Please note that all values here are machine-learned estimates of the indicated method's results, not actual calculations or measurements. Some random noise has been added.

System: Sc(0001) on MgAl2O4(001) with a sheet density of 7.7e14 B atoms per cm² where the two meet (remark: this method failed a lab check: a work of adhesion's change between two substrates); functional: surrogate r2SCAN+rVV10; impurity-modified work of separation: about 1.3 J/m^2.
The surrogate DFT (r2SCAN) functional places the impurity-modified work of separation for Ti(0001) deposited over N at a dose of 3.4e14 cm^-2 on YF3(001) (remark: not checked against measurements) at 1.4 J/m^2.
In surrogate r2SCAN+rVV10, the work of adhesion (energy per area to part the interface into relaxed surfaces, leaving the impurity where the energy is lower) associated with Ru(0001) on LaAlO3(10-10) with B impurities at 7.1e14 cm⁻² between them (remark: this method failed a lab check: a work of adhesion's change between two substrates) is about 2.0 J/m^2.
What does surrogate DFT (r2SCAN) give for the relaxed film-substrate work of separation of the Cu(111)/baddeleyite-structured HfO2(-111) interface with C at 1/2 monolayer coverage (remark: not checked against measurements)? 0.01 J/m^2.
When W(110) deposited over an amount of Mn equivalent to 0.92 ML on NaF(001) (remark: this method failed a lab check: a work of adhesion's change between two substrates) is treated with surrogate r2SCAN+rVV10, the relaxed work of separation (impurity left on the energetically preferred surface) is 1.08 J/m^2.
Modelling Tl(0001) on PtCoO2(11-20) with 6.9e14 atoms/cm² of Cl where the two meet (remark: this method has passed no lab check, and failed one on pairs that react) with surrogate r2SCAN+rVV10, one finds that the film-substrate work of separation (including relaxation, with the impurity remaining on the surface where it is more stable) is 0.9 J/m^2.
Surrogate r2SCAN+rVV10 puts the work of separation (relaxed separated slabs minus the joined interface, per unit area, with the impurity on its preferred side) for the interface between Ag(111) and Nb2O5(111) containing 1.2e15 H atoms per square centimetre (remark: this method failed a lab check: a work of adhesion's change between two substrates) at 0.4 J/m^2.
Surrogate r2SCAN+rVV10 puts the work of separation after relaxation for Co(0001) bonded to Al-ended V2AlC(0001) with Mn at 0.56 monolayer coverage in between (remark: this method has passed no lab check, and failed one on pairs that react) at 3.3 J/m^2.
With exchange and correlation described by surrogate r2SCAN+rVV10, the work of separation after relaxation for the Mg(0001)/MgO(001) interface with Zr at a dose of 8.3e14 cm^-2 (remark: this method failed a lab check: a work of adhesion's change between two substrates) is about 1.6 J/m^2.
What does surrogate r2SCAN+rVV10 give for the work of separation after relaxation of the interface between RuAl(110) and WC-ended W2C(110) containing F at an areal density of 2.5 nm^-2 (remark: this method has passed no lab check, and failed one on pairs that react)? 3.25 J/m^2.
